These calculated values have been blurred a little, so none is exact

[approximate r2SCAN] silicon carbide [P6₃mc], diffusion of interstitial Br, 4H, singly negative: migration barrier (within the (0 0 1) plane) = 1.22 eV
[approximate HSE06] monoclinic hafnium dioxide [P2₁/c], Nb on the Hf site neighboring Sc on the Hf site: transition level above valence band (-1/-2) = 4.77 eV
[approximate HSE06] sapphire (aluminium oxide), Ga on the Al site neighboring N on the O site (remark: Ga_Al–N_O(+4) may not be converged): transition level above valence band (+4/+3) = 0.17 eV